Estimates from a network trained on simulations for materials that may not exist

1. ILa2MgO6 (R-3, no. 148): ML-r2SCAN+U predicted direct band gap deformation potential ∂Eg,dir/∂ln V -1.26 eV
2. Ca5N2Se2 (C2/m, no. 12): ML-r2SCAN+rVV10 predicted direct band gap deformation potential ∂Eg,dir/∂ln V -2.39 eV
3. HgC4Se2H4Cl2 (C2/m, no. 12): ML-r2SCAN+rVV10 predicted direct band gap deformation potential ∂Eg,dir/∂ln V 0.90 eV
4. Nd3NbO7 (Cmcm): ML-r²SCAN (remark: 4f levels left out) predicted direct band gap deformation potential ∂Eg,dir/∂ln V 0.71 eV
5. BaAuHgF7 (P21/c): ML-r²SCAN predicted direct band gap deformation potential ∂Eg,dir/∂ln V 0.46 eV
6. Mn3TeO8 (Cmc21): ML-r2SCAN+U predicted direct band gap deformation potential ∂Eg,dir/∂ln V -0.14 eV
7. Cs3Gd3MgNi2O9 (P2/m, no. 10): ML-r2SCAN+U predicted direct band gap deformation potential ∂Eg,dir/∂ln V 1.37 eV
8. NaBCH5 (Pbca, no. 61): ML-r2SCAN+rVV10 predicted direct band gap deformation potential ∂Eg,dir/∂ln V -1.19 eV
9. N4SSe5 (C2/m, no. 12): ML-r2SCAN+rVV10 predicted direct band gap deformation potential ∂Eg,dir/∂ln V 0.90 eV
10. As6Ba10O24Se (P-3, no. 147): ML-r²SCAN predicted direct band gap deformation potential ∂Eg,dir/∂ln V -2.50 eV
11. As2Sr2Zn (P21, no. 4): ML-r²SCAN predicted direct band gap deformation potential ∂Eg,dir/∂ln V -2.27 eV
12. C15H11BrO3S (P-1, no. 2): ML-r2SCAN+rVV10 predicted direct band gap deformation potential ∂Eg,dir/∂ln V 1.14 eV
13. GaScO3 (Pnma): ML-r²SCAN predicted direct band gap deformation potential ∂Eg,dir/∂ln V -8.80 eV
14. Ba4O8ReTi (Immm, no. 71): ML-r²SCAN predicted direct band gap deformation potential ∂Eg,dir/∂ln V 2.09 eV
15. Al2F8Sr (C2/m, no. 12): ML-r²SCAN predicted direct band gap deformation potential ∂Eg,dir/∂ln V -6.05 eV
16. Ba3S3Se14Sr9Ta2 (P-1, no. 2): ML-r2SCAN+rVV10 predicted direct band gap deformation potential ∂Eg,dir/∂ln V 1.31 eV
17. GaZrMoO6 (Pc): ML-r2SCAN+U predicted direct band gap deformation potential ∂Eg,dir/∂ln V 0.52 eV
18. Mg2O8Pt3 (P3, no. 143): ML-r²SCAN predicted direct band gap deformation potential ∂Eg,dir/∂ln V -1.88 eV
19. Cu4FeGe2Se7 (C2, no. 5): ML-r²SCAN predicted direct band gap deformation potential ∂Eg,dir/∂ln V -1.36 eV
20. RbSb3S5 (C2/m): ML-r²SCAN predicted direct band gap deformation potential ∂Eg,dir/∂ln V 0.91 eV
21. CsNdS2 (R-3m, no. 166): ML-r2SCAN+rVV10 (remark: 4f levels left out) predicted direct band gap deformation potential ∂Eg,dir/∂ln V 1.77 eV
22. AlNbO4 (I41md): ML-r²SCAN predicted direct band gap deformation potential ∂Eg,dir/∂ln V -0.77 eV
23. AlAsS3Sc2 (Cm, no. 8): ML-r2SCAN+rVV10 predicted direct band gap deformation potential ∂Eg,dir/∂ln V 1.73 eV
24. K2GaBS4 (I-4): ML-r²SCAN predicted direct band gap deformation potential ∂Eg,dir/∂ln V -0.46 eV